Surrogate-model predictions

Formula  Functional  Remark  Ideal work of separation [J m-2]
Al3Sc(111)/MoB2(10−14)  ML-predicted r²SCAN+rVV10  this method has passed no lab check, and failed one on pairs that react  3.15
Pnma Ni2Si(100)/P42/n Nb3Si(100) stack  ML-predicted r²SCAN+rVV10  -  4.44